Neural-network predictions for real and hypothetical materials:

TiPdAu2 (space group I4/mmm, No. 139) was studied in ML-r2SCAN, where its mean interband ε″ (800–2500 nm) equals 27.9.
Ru3PtGa4 (space group Pmmm, No. 47) was studied in ML-r2SCAN, where its mean interband ε″ (800–2500 nm) equals 17.2.
SrAl2Au (space group Cmcm, No. 63) was studied in ML-r2SCAN, where its mean interband ε″ (800–2500 nm) equals 25.5.
La2MgFe4Bi3 (space group P-4m2) was studied in ML-r2SCAN, where its mean interband ε″ (800–2500 nm) equals 28.6.
Within ML-r2SCAN, Zr3NiPt2CuGa2 (space group Amm2, No. 38) is found to have a mean interband ε″ (800–2500 nm) of 29.6.
Zr3Mg2SnAu3 (space group Amm2, No. 38) was studied in ML-r2SCAN, where its mean interband ε″ (800–2500 nm) equals 34.4.
Within ML-r2SCAN, BaTi2Ir2 (space group I4/mmm, No. 139) is found to have a mean interband ε″ (800–2500 nm) of 24.5.
V2Ni2Co (space group Cmme, No. 67) was studied in ML-r2SCAN, where its mean interband ε″ (800–2500 nm) equals 49.1.
Zr5Ge2Sb2 (space group Cmce) was studied in ML-r2SCAN, where its mean interband ε″ (800–2500 nm) equals 36.4.
Ca2In2CuGePt2 (space group P-4m2, No. 115) was studied in ML-r2SCAN, where its mean interband ε″ (800–2500 nm) equals 36.5.
MnIrGa (space group P63/mmc) was studied in ML-r2SCAN, where its mean interband ε″ (800–2500 nm) equals 32.1.
Co2Ni2Pt3 (space group C2/m) was studied in ML-r2SCAN, where its mean interband ε″ (800–2500 nm) equals 56.5.
Within ML-r2SCAN, CoSbRh (space group P4/nmm, No. 129) is found to have a mean interband ε″ (800–2500 nm) of 31.3.
FeNi2In4 (space group R-3m) was studied in ML-r2SCAN, where its mean interband ε″ (800–2500 nm) equals 39.9.
Sc2Mg2Ta (space group I4/mmm, No. 139) was studied in ML-r2SCAN, where its mean interband ε″ (800–2500 nm) equals 41.7.
Within ML-r2SCAN, GdRh4O8 (space group R-3m, No. 166) is found to have a mean interband ε″ (800–2500 nm) of 3.2.
Y3Rh12Al (space group Pmc21) was studied in ML-r2SCAN, where its mean interband ε″ (800–2500 nm) equals 65.0.
Within ML-r2SCAN, LaAg2Sc2 (space group I4/mmm, No. 139) is found to have a mean interband ε″ (800–2500 nm) of 32.9.
Sc2Mn7Fe21AsP14 (space group Pm, No. 6) was studied in ML-r2SCAN+rVV10, where its mean interband ε″ (800–2500 nm) equals 34.8.
Within ML-r2SCAN, CuTiTe2 (space group P21/m, No. 11) is found to have a mean interband ε″ (800–2500 nm) of 11.7.
BaYRh2Ga2 (space group P4mm) was studied in ML-r2SCAN+rVV10, where its mean interband ε″ (800–2500 nm) equals 27.1.
Within ML-r2SCAN, La3Al2Pd2As4 (space group P-3m1, No. 164) is found to have a mean interband ε″ (800–2500 nm) of 10.0.
Within ML-r2SCAN, Mn2IrIn3 (space group P63/mmc, No. 194) is found to have a mean interband ε″ (800–2500 nm) of 32.0.
La2NiAg3Ga4 (space group P-4m2) was studied in ML-r2SCAN, where its mean interband ε″ (800–2500 nm) equals 35.5.